Values estimated by a neural network (not simulated directly):

Calculations on monolayer HfS<sub>2</sub> on an In(101) electrode with ML-r2SCAN+rVV10 with HSE06 band edges (remark: this method failed a lab check) yield a Schottky barrier height for electrons of 0.24 eV.
With ML-r²SCAN, we obtain for Al6C3N2 in R-3m (remark: without LO-TO splitting) a highest optical phonon frequency at Γ of 888 cm^-1.